According to ML-r2SCAN meta-GGA, a neutral O monovacancy in LaScSiO$_5$ (No. 2) (under oxygen-rich conditions) has a defect formation energy of 6.04 eV.

At the ML-r2SCAN+rVV10 level, the (10-14) surface plane of Sr-Ir compound SrIr$_3$ (No. 148) shows a workfunction of 3.55 eV.